formula & theory & remark & electron barrier from the first layer into the second [eV] \\
\hline
Ga0.5Al0.5P/ZnSe0.8125S0.1875, (001) orientation, at the in-plane lattice constant of GaAs & ML-HSE06 + spin-orbit coupling & this method failed a lab check & 0.13 \\
In0.5Ga0.5As0.75Sb0.25/In0.6875Al0.3125As on InAs(001) & ML-HSE06 + spin-orbit coupling & this method failed a lab check & 0.22 \\
In0.25Ga0.75Sb/In0.375Al0.625As0.6875Sb0.3125 on GaSb(001) & ML-HSE06 + spin-orbit coupling & this method failed a lab check & 0.05 \\
Al0.0625Ga0.9375As0.0625Sb0.9375/Al0.5Ga0.5As0.1875Sb0.8125, (001) orientation, at the in-plane lattice constant of GaSb & ML-HSE06 + spin-orbit coupling & this method failed a lab check & 0.32 \\
ZnS0.25Se0.375Te0.375/Zn0.4375Cd0.5625S0.6875Te0.3125 on InP(001) & ML-HSE06 + spin-orbit coupling & this method failed a lab check & -0.49 \\
Hg0.3125Mg0.6875Se0.1875Te0.8125/MgTe0.25Se0.75, (001) orientation, at the in-plane lattice constant of Al0.0625Ga0.9375Sb & ML-HSE06 + spin-orbit coupling & this method failed a lab check & 0.58 \\
Ge0.25Si0.75/Ge0.65625Si0.34375, (110) orientation, at the in-plane lattice constant of Ge & ML-HSE06 + spin-orbit coupling & this method failed a lab check & 0.25 \\
In0.8125Ga0.1875As0.6875P0.3125/Cd0.3125Hg0.6875Se, (001) orientation, at the in-plane lattice constant of InP & ML-HSE06 + spin-orbit coupling & this method failed a lab check & -0.66 \\
In0.25Ga0.75As0.25Sb0.75/In0.5Ga0.5As0.875Sb0.125, (001) orientation, at the in-plane lattice constant of GaSb & ML-HSE06 + spin-orbit coupling & this method failed a lab check & -0.44 \\
AlSb0.1875P0.8125/Al0.75In0.25P, (001) orientation, at the in-plane lattice constant of GaAs & ML-HSE06 + spin-orbit coupling & this method failed a lab check & 0.10 \\
AlP0.8125As0.1875/In0.1875Al0.0625Ga0.75As, (001) orientation, at the in-plane lattice constant of GaAs & ML-HSE06 + spin-orbit coupling & this method failed a lab check & 0.14 \\
GaAs0.4375Sb0.5625/In0.375Ga0.625As0.6875Sb0.3125 on InP(001) & ML-HSE06 + spin-orbit coupling & this method failed a lab check & -0.34 \\